# Surrogate-model predictions for possibly hypothetical materials (not simulated directly)

formula	symmetry	case	theory	remark	result
Fe2As3NO12	P-31m	at 300 K	ML-r²SCAN+U	-	lattice thermal conductivity κ_pure of isotopically pure material 9.0 W/m-K
glassy (P2O5)0.435(Bi2O3)0.324(Nb2O5)0.093(TiO2)0.148	-	-	ML-r²SCAN+rVV10	a learned potential made the glass	tensile modulus 54 GPa